Neural-network predictions for possibly hypothetical materials.

ML-DFT (r2SCAN) gives NdLuSc2O6 in P4 a clamped-ion permittivity ε∞ computed with the r2SCAN functional of 4.45.